Estimated by a model fitted to DFT

Formula & Symmetry & Case & Functional & Binding energy for all-neutral constituents [eV] \\
\hline
β-Ga2O3 & C2/m & complex of Zr substituting for Ga and the Te_O substitutional defect at nearest-neighbour separation & ML-HSE06 & -0.23 \\